Machine-learning estimates, not calculations

ordered zinc blende In0.5Ga0.5As, Ru interstitial migration, q=+1
functional: ML-DFT-HSE06
migration barrier: 0.58 eV

zinc-blende GaAs in F-43m, Ga on As's site next to Sr on Ga's site
functional: ML-predicted DFT-HSE06
pairing energy for E_F at the VBM (positive means attraction): 1.06 eV